Estimates, from a fitted model

# ML-estimated room-temperature thermal conductivity [W/mK]; ML-estimated θ_D [kelvin]; ML-estimated mean atomic volume [Å³]; ML-estimated linear thermal expansion coefficient [10⁻⁶ K⁻¹]; ML-estimated shear modulus [gigapascals]
CrS3Tb | 1.96, 360, 18.29, 12, 52
CuBiSeCl2 | 0.82, 190, 23.1, 17, 17.5
Sr6SeTe5 | 3.47, 210, 35.5, 15, 23.5
CeOSbS2 | 0.91, 260, 21.3, 14, 29.6
P42/mnm KAg5Te3 | 0.206, 140, 26.0, 27, 11.5
Hf3Fe3P4 | 5.1, 410, 14.14, 10, 100
trigonal YbZn2Si2 (P-3m1) | 20.0, 320, 18.00, 15, 40.1
CdSnN2 | 29.4, 360, 15.05, 4.6, 55